Estimated by a model fitted to DFT

When interstitial Cr next to interstitial K in wurtzite GaN [P63mc] is calculated with estimated HSE06, the energy released by the reaction Cr_i(0) + K_i(+1) → Cr_i–K_i(+1) is 0.35 eV. When Hf at a site normally held by Zr immediately neighbouring Ca at a site normally held by Zr in m-ZrO2 is calculated with surrogate HSE06, the binding energy with the Fermi level at the host's own trapped hole's level is 0.02 eV. When the first-neighbour pair formed by the F interstitial and Na at a site normally held by C in cubic diamond (C) is calculated with ML-estimated HSE06, the pair binding energy at total charge -2 is 1.96 eV. We ran ML-predicted HSE06 on Hf on Si's site next to P on N's site in beta-Si3N4 and found that its neutral-state association energy is -0.22 eV. We ran ML-HSE06 on Ti on Si's site next to interstitial Cl in 4H-SiC [P63mc] and found that its binding energy in the neutral charge state is 1.71 eV. We ran surrogate HSE06 on substitutional Ni on the Hf site with Ti occupying one Hf site as its nearest neighbour in monoclinic HfO2 and found that its pair binding energy at total charge +1 is 0.14 eV. We ran ML-estimated HSE06 on the In_Si-V_Ge pair in SiGe, ordered as zinc blende (the real alloy is random) and found that its stabilization energy of the pair in In_Si(-1) + v_Ge(0) → In_Si–v_Ge(-1) is 1.39 eV. We ran ML-estimated HSE06 on a complex of C replacing a Hf atom and Ti in place of one Hf atom in zircon-type HfSiO4 and found that its complex binding energy, C_Hf(0) + Ti_Hf(0) → C_Hf–Ti_Hf(0) is 0.4 eV. We ran surrogate HSE06 on the Ga_O-Sb_Ti pair in anatase TiO2 and found that its fixed-charge binding energy for Ga_O(0) + Sb_Ti(+1) → Ga_O–Sb_Ti(+1) is 0.29 eV. We ran estimated HSE06 on O in an interstitial position neighboring vanadium in an interstitial position in diamond-cubic Ge [Fd-3m] and found that its association energy (> 0 is attractive) for p-type limit, EF = Ev is 0.51 eV. When a nearest-neighbor pair of Zr substituting for Ca and an Y atom occupying a Ca site in fluorite CaF2 is calculated with ML-predicted HSE06, the binding energy (positive if they attract) (Y_Ca(+1) + Zr_Ca(+1) → Y_Ca–Zr_Ca(+2)) is -0.17 eV. When B on the Ga sublattice and substitutional Re on the Zn site on neighbouring sites in InGaZnO4 [P2/m] (an ordered alloy) is calculated with ML-predicted HSE06, the binding energy for E_F pinned at the conduction band's bottom is 0.25 eV. We ran estimated HSE06 on the Mo_Ga-Mn_i complex in β-Ga2O3 and found that its energy gain upon Mo_Ga(+2) + Mn_i(+2) → Mo_Ga–Mn_i(+4) is -1.26 eV. When a complex of one Sr atom in place of a host Ga atom and substitutional Sc on the In site at nearest-neighbour separation in In0.5Ga0.5As, with In and Ga in alternate (001) planes (the real alloy is mostly random) is calculated with ML-predicted HSE06, the binding energy of the complex formed via Sc_In(0) + Sr_Ga(0) → Sc_In–Sr_Ga(0) is 0.1 eV. When Sc substituting for Y paired with one Ag atom in place of a host Y atom at nearest-neighbour distance in C-type Y2O3 is calculated with ML-estimated HSE06, the binding energy (positive if they attract) (Ag_Y(-2) + Sc_Y(0) → Ag_Y–Sc_Y(-2)) is 0.15 eV. When the nearest-neighbour configuration of one Mg atom in place of a host Sn atom and a single Cl interstitial in α-SnO [P4/nmm] is calculated with estimated HSE06, the binding energy (positive if they attract) (Fermi level at the conduction band's bottom) is 0.72 eV. We ran surrogate HSE06 on the Be interstitial immediately neighbouring the Li_i defect in silicon and found that its energy gain upon Be_i(0) + Li_i(+1) → Be_i–Li_i(+1) is 0.45 eV. When the Fe_i defect with Al substituting for Si as its nearest neighbour in α-quartz SiO2 is calculated with estimated HSE06, the E_B (neutral) is 4.44 eV. When a nearest-neighbor pair of arsenic in place of one oxygen atom and aluminum substituting for germanium in quartz-type GeO2 is calculated with ML-predicted HSE06, the Fermi-level-dependent binding energy at the host's own trapped hole's level is 4.17 eV. We ran ML-HSE06 on a single K interstitial in the first coordination shell of the O_i defect in α-Al2O3 and found that its neutral-state association energy is 4.43 eV. When a single Mn atom replacing Al and Ti at a site normally held by Al on neighbouring sites in wurtzite AlN is calculated with estimated HSE06, the pair binding energy at total charge -2 is -0.28 eV. We ran estimated HSE06 on an O_i interstitial beside a N atom at an interstitial site in zinc-blende GaSb and found that its association energy for N_i(-1) + O_i(0) → N_i–O_i(-1) is 0.48 eV. We ran ML-HSE06 on a complex of an extra, interstitial H atom and a K atom at an interstitial site in bulk 2H-WS2 and found that its neutral complex dissociation energy is 1.27 eV. When a complex of a Zn atom occupying a Zr site and a vacancy on the Zr site in HfZrO4 [Pc] (an ordered alloy) is calculated with ML-HSE06, the binding energy (positive if they attract) (Zn_Zr(-2) + v_Zr(-2) → Zn_Zr–v_Zr(-4)) is 0.11 eV. When the 1NN complex of a single Mg atom replacing Si with one In atom in place of a host Si atom in zircon, ZrSiO4 is calculated with ML-estimated HSE06, the binding energy of the -3 complex is -0.68 eV. We ran ML-predicted HSE06 on Sn in place of one In atom next to Y substituting for In in ZB InP and found that its binding energy when E_F lies at the valence band's top is 0 eV. We ran ML-HSE06 on a nearest-neighbor pair of a Li interstitial and C replacing a Ga atom in zinc-blende GaAs and found that its binding energy (Fermi level at the valence band's top) is -0.2 eV. We ran ML-predicted HSE06 on F on Te's site next to interstitial F in ZnTe [F-43m] and found that its binding energy associated with F_Te(+1) + F_i(-1) → F_Te–F_i(0) is 1.16 eV. When the nearest-neighbour pair of an interstitial Mo atom and Ge at a site normally held by Mo in molybdenite (MoS2) [P63/mmc] is calculated with estimated HSE06, the neutral-state association energy is 3.41 eV. When a complex of fluorine on the oxygen site and a nickel atom at an interstitial site in wurtzite BeO [P63mc] is calculated with surrogate HSE06, the energy released by the reaction F_O(+1) + Ni_i(+1) → F_O–Ni_i(+2) is -0.88 eV. When a complex of Ca in place of one Sc atom and an extra, interstitial F atom in bixbyite Sc2O3 is calculated with surrogate HSE06, the binding energy associated with Ca_Sc(-1) + F_i(-1) → Ca_Sc–F_i(-2) is 0.07 eV. When a Cu_i interstitial beside La in place of one Cd atom in zinc-blende CdTe is calculated with ML-HSE06, the E_B (neutral) is -0.15 eV.